Estimates, from a fitted model

ML-estimated mean atomic volume [Å³]
monoclinic Cr2H9C3Br3O7 [P21/c], 12.8
Rb2Na3PdF9, 15.3
NaYb3F10, 12.6
H8PtC6Br2N4Cl4, 15.1
NaLaZnTe3, 32
CsNa3TiO4, 16.3
K3Li4Ge3AuF22, 13.2
LiAuO, 13.5
Ge2Pd3N4, 12.8
orthorhombic Er2Co3B6 [Cmmm], 10.4
In2H16Sb2Se7C4O2, 15.8
Ag2As2PbO7, 14.2
AlB2Na3O6, 11.2
Br5K2NORu, 28
Cu2KReO6, 14.1
monoclinic HgZr2S2N2 [C2/m], 17.5
Fe0.1V0.9As, 15.2
Li3YbBi2, 23
Er3Ga4Ni2Cl3O11, 13.6
SrRhO3, 12.1
Ge0.41Sn0.59S, 23
CsBa2Cr2I11, 41
ErNi6Ga4, 13.5
K6MnSe0.32Te3.68, 39
As3Pb2O9, 13.8
CsNa8Ga3Sb6, 30
K2AlGaB2O7, 13.6
CuZnO2, 10.8
SrNa2Sn2Ge4O14, 13.3
La0.22MnPb0.78O3, 12.1
Ta2Ru3Si4, 14.1
trigonal RbVW2O8 [P-3m1], 16.9